| Compound | Symmetry | System | Method | Remark | Result |
|---|---|---|---|---|---|
| calcium peroxide | #140 | at 300 K | ML-r2SCAN+rVV10 | - | phonon thermal conductivity of the isotopically pure crystal 12.8 W/mK |
| melt-quenched amorphous Hf21.5Ba15.9La3.3O50.5N8.9 | - | - | ML-DFT (r2SCAN) | a learned potential made the glass | static dielectric constant 16.7 |
| Cs2PbSn | #73 | - | ML-r2SCAN+rVV10 | - | formation energy per atom -0.37 eV/atom |
| Ca4MgSi2N6 | #70 | Te at the Si position (TeSi) | ML-hybrid DFT (HSE06) | further charges may be stable | trap level Et − Ev (0/-1) 2.57 eV |
| amorphous Si78La22 oxide | - | - | ML-hybrid DFT (HSE06) | a learned potential made the glass | predicted bandgap with tail states 5.83 eV |
| Ca6Bi3P | #12 | - | ML-r2SCAN and r2SCAN+rVV10 | - | static dielectric constant ε0 16.9 |
| Ca7CdC2O12 | P-1 | - | ML-DFT (r2SCAN) | - | bulk modulus B 103 GPa |
| K4Na14Ba9O18 | #12 | at 300 K | ML-DFT (r2SCAN) | - | phonon thermal conductivity of the isotopically pure crystal 1.60 W/mK |
| a-AlHoO3 on top of 4H-SiC | - | - | ML-r2SCAN with hybrid band edges | a learned potential made the glass; this method failed a lab check; 4f levels left out | conduction band lineup (insulator measured from the semiconductor) 0.66 eV |
| CuCa6FeO8 | #166 | - | ML-r2SCAN+U | - | bulk modulus B 123 GPa |
| ZnB2GeO6(111) slab | #73 | - | ML-DFT (r2SCAN) | - | ionisation energy 7.33 eV |
| interface of InxAl1−xP (x = 0.5) with Al0.25Ga0.75As0.375P0.625 (substrate: GaAs(001)) | - | - | ML-HSE06+SOC | this method failed a lab check | conduction band lineup (second layer measured from the first layer) 0.03 eV |
| film of tetragonal BaTiO3(110) on hexagonal GaN(11-20) | - | - | ML-r2SCAN+rVV10 | this method failed a lab check | work of interfacial separation 1.39 J/m² |
| amorphous C85Ca15 oxide | - | - | ML-r2SCAN with HSE06's shift | a learned potential made the glass; this method failed a lab check | predicted Eg (Tauc) 6.28 eV |
| YAlO3(010)–Ni(111) interface | - | - | ML-r2SCAN+rVV10 with HSE06 band edges | - | barrier height ΦBn 4.12 eV |
| KSrCl3 | Cmcm | - | ML-r2SCAN+rVV10 | - | CBM effective mass 0.51 mₑ |
| Ti2MnHg4SeS9 | C2 | - | ML-hybrid DFT (HSE06) | - | predicted E_gap 0.53 eV |
| Y2MoO5 | #2 | S at the O position (SO), in the growth that favours it most | ML-r2SCAN with HSE06 band edges | further charges may be stable | formation energy with the Fermi level at midgap 1.89 eV |
| amorphous Si68Fe26Nb6 oxide | - | - | ML-r2SCAN with HSE06's shift | a learned potential made the glass; this method failed a lab check | predicted Eg (Tauc) 4.78 eV |
| MnRh2O4 | Fd-3m | - | ML-r2SCAN+U | without LO-TO splitting | top zone-centre optical mode 615 cm⁻¹ |
| MgGaPS | #156 | - | ML-DD-RSH-CAM with spin-orbit coupling | - | predicted E_gap 3.05 eV |
| amorphous SiO2/HfO2 with an oxide layer of Ga, at 3.6×10¹⁴ cations/cm² | - | - | ML-DFT (r2SCAN) | a learned potential made the glass; this method failed a lab check; the HfO2 is largely crystalline | threshold-voltage change (ΔVTH) 0.134 V |
| film of cubic La(100) on orthorhombic MoO3(100) | - | - | ML-r2SCAN+rVV10 | this method failed a lab check | work of interfacial separation 4.80 J/m² |
| interface of In0.25Al0.75As0.625Sb0.375 with In0.4375Al0.5625As0.75Sb0.25 (substrate: In0.375Al0.625As(001)) | - | - | ML-HSE06+SOC | this method failed a lab check | conduction band lineup (second layer measured from the first layer) -0.26 eV |
| CeClF2 | #63 | - | ML-r2SCAN+U | - | CBM effective mass 29 mₑ |
| melt-quenched amorphous Ta15.9Al10.7Ge5.8O67.5 | - | - | ML-DFT (r2SCAN) | a learned potential made the glass | energy of formation -2.85 eV/atom |
| K4BiPu3S8 | #166 | - | ML-r2SCAN+rVV10 | - | predicted E_gap 0.75 eV |
| interface of HgxMg1−xTe (x = 0.4375) with In0.75Al0.25As0.5Sb0.5 (substrate: GaSb(001)) | - | - | ML-HSE06+SOC | this method failed a lab check | valence band lineup (first layer measured from the second layer) -0.34 eV |
| rhodium diselenide(100) slab | #205 | - | ML-RPBE | - | DFT-RPBE adsorption energy E_ads of H -0.03 eV |
| LaThNiN(150) slab | #63 | - | ML-DFT (r2SCAN) | - | WF 2.59 eV |
| melt-quenched amorphous Al14.9Ta14.5Mg6O64.6 | - | - | ML-r2SCAN with HSE06's shift | a learned potential made the glass; this method failed a lab check | predicted Eg (Tauc) 4.97 eV |
| MgPt3Si2(11-3) slab | #12 | - | ML-DFT (r2SCAN) | - | specific surface energy 1.23 J/m² |